crystal, symmetry, method, lightness (L*)
Sc6Mn5Nb3Si8, "P-3m1, No. 164", ML-r²SCAN, 75.9
CrNi4Nb3O12, Im-3, ML-r2SCAN+U, 53.1
Rh3Zn2In, "P4/mmm, No. 123", ML-r²SCAN, 77.2
La3Zn4Ag4, "Immm, No. 71", ML-r²SCAN, 83.3
La2Si3GeIr4, "P2/c, No. 13", ML-r²SCAN, 73.4
Au2GeBi, R-3m, ML-r²SCAN, 91.6
Mg6CuAg, "I4/mmm, No. 139", ML-r²SCAN, 93.9
LaNiCuAl5, "Imm2, No. 44", ML-r²SCAN, 81.4
LaAu11Ga, "Pm-3n, No. 223", ML-r²SCAN, 81.4
Mg2Fe3Ag8MoPd2, P2/c, ML-r²SCAN, 82.9
Y5MgAg4, P4/mmm, ML-r²SCAN, 73.5
La2PtZn7, P-4m2, ML-r²SCAN, 82.4
Sr3Co13Ni2Ag3As6, "P4/nmm, No. 129", ML-r²SCAN, 76.9
Nb4SnC2, "Cmcm, No. 63", ML-r²SCAN, 77.2
Zr5NbCr7Co7, "P-42m, No. 111", ML-r²SCAN, 80.0
Mg8AgIn2, P4/mmm, ML-r²SCAN, 92.8
SrYCuHf, "F-43m, No. 216", ML-r²SCAN, 77.0
Fe2Au3InSn4, "P-4m2, No. 115", ML-r²SCAN, 83.8
Sc4Ru3, "I-43m, No. 217", ML-r²SCAN, 74.0
ScMn5As, "P4/mmm, No. 123", ML-r²SCAN, 75.7
Cu9Te2In, "P4/mmm, No. 123", ML-r²SCAN, 79.2
Ba4AuGa, "P4/mmm, No. 123", ML-r²SCAN, 76.4
LaCu4Zn2, C2/m, ML-r²SCAN, 82.0
Sr4InIr3, Pmm2, ML-r²SCAN, 72.5
Mn12Ge5, "I4/m, No. 87", ML-r²SCAN, 75.3
LaVAl4, "P-62c, No. 190", ML-r²SCAN, 79.9
Ca2PtCu3In4, P-4m2, ML-r²SCAN, 87.6
Y2Cu2Ge3, Cmcm, ML-r²SCAN, 76.3
La4SnAs2P, "P2/m, No. 10", ML-r2SCAN+rVV10, 62.6
AuLaPt, "P-3m1, No. 164", ML-r2SCAN+rVV10, 71.1
Ti6ZnGe2, "C2/m, No. 12", ML-r²SCAN, 77.5
MoAg4Fe2, "I4/mmm, No. 139", ML-r²SCAN, 81.6